Values estimated by a neural network for known or invented materials (not simulated directly).

Compound & Symmetry & Case & Method & Remark & Result \\
\hline
ordered Ba2.25Ca0.75SiO5 & Cm & - & ML-r2SCAN shifted to the HSE06 gap & - & energy at which direct absorption first reaches 10 per micrometre 6.5 eV \\
strontium selenate & Pbcn & - & ML-DD-r2SCANH with spin-orbit coupling & - & energy by which the lowest direct gap exceeds the band gap with the DD-r2SCANH functional 0.01 eV \\
Sr3Al2S6 (100) surface & P-43n & from the bulk band edges & ML-hybrid DFT (HSE06) & - & electron affinity (EA) 1.6 eV \\
AgNa5Pa2O8 & P4/mmm & - & ML-r2SCAN+U & - & ρ_calc 5.9 g/cm^3 \\
Sr9Sn3N2 & P-3m1 & - & ML-DFT (r2SCAN) & - & average speed of sound 2.6 km/s \\
Hf3TePd2 & P4/mmm & - & ML-DFT (r2SCAN) & - & ρ_calc 12 g/cm^3 \\
Mo(PO4)F & C2/c & - & ML-r2SCAN+U & - & splitting between the lowest CB and the next like-spin CB 0.1 eV \\
MnGa2Si3 & P2 & - & ML-DFT (r2SCAN) & - & Im(ε) at 633 nm 21 \\
NaScP2S6 & Fdd2 & at 300 K & ML-DFT (r2SCAN) & - & κ_lat (grain size 100 nm) 0.9 W m⁻¹ K⁻¹ \\
CsRbVO2F3 (010) surface & P212121 & - & ML-DFT (r2SCAN) & - & predicted band gap at the surface 3.3 eV \\
KLiScIn3Te6 & R3m & - & ML-DFT (r2SCAN) & - & tensile modulus 39 GPa \\
La4MnSn8 & Pmm2 & - & ML-DFT (r2SCAN) & - & reflectivity (633 nm) 53 % \\
YSi3As5 & P212121 & - & ML-DFT (r2SCAN) & - & max. coupling kt² 0.6 % \\
ordered TiGe1.5Si0.5 & Pmma & neutral missing Ti atom, in the titanium-rich limit & ML-DFT (r2SCAN) & - & defect formation energy (no ionic relaxation) 2.8 eV \\
Ba4Al6Zn2In3 & I-4 & - & ML-DFT (r2SCAN) & - & absorption cross section per unit volume of a small sphere in water from 700 to 1350 nm 4.5 μm²/μm³ \\
CsThS2F & P21/m & - & ML-r2SCAN with spin–orbit coupling & - & magnitude of the valence-band spin splitting 0.0 meV \\
palladium diantimonide & Pa-3 & neutral missing Pd atom, in the palladium-rich limit & ML-DFT (r2SCAN) & - & defect formation energy (no ionic relaxation) 2.5 eV \\
HoNbC2 & Amm2 & - & ML-DFT (r2SCAN) & - & hyperbolic window width 0.00 eV \\
Co2YSn3 & P4/mmm & - & ML-DFT (r2SCAN) & - & ρ0λ product 22 ×10⁻¹⁶ Ω m² \\
YScCo2Sn2C & P4/mmm & - & ML-DFT (r2SCAN) & - & net magnetization 0.00 μB/atom \\
ordered Mg0.5Cd0.5O & Cm & Ni at the Mg position, optimal growth conditions for forming the defect & ML-r2SCAN with HSE06 band edges & further charges may be stable & charge-state +1 formation energy (EF at the VB maximum) -0.9 eV \\
cadmium metavanadate & C2/m & C at the O position, optimal growth conditions for forming the defect & ML-r2SCAN with HSE06 band edges & further charges may be stable & charge-state +2 formation energy (EF at the VB maximum) 0.4 eV \\
Nb3Sb(PO4)6 & R3 & - & ML-r2SCAN shifted to the HSE06 gap & - & energy at which direct absorption first reaches 10 per micrometre 3.2 eV \\
Mn2In7GaCl14 & P21/m & - & ML-r2SCAN+rVV10 shifted to the HSE06 gap & - & energy at which direct absorption first reaches 10 per micrometre 3.5 eV \\